Estimates for ideal, clean interfaces

We ran ML-predicted r2SCAN+rVV10 on Pm-3m MgAg(110) on Pm-3m RbCaF3(110) (remark: this method failed a lab check: work of separation) and found that its ideal work of separation (W_sep) is 0.74 J/m^2.
We ran ML-predicted r2SCAN+rVV10 on P-3m1 SiTe2(0001) on Ibam Ba2ZnAs2(010) (remark: this method failed a lab check: work of separation) and found that its ideal work of separation (W_sep) is 0.74 J/m^2.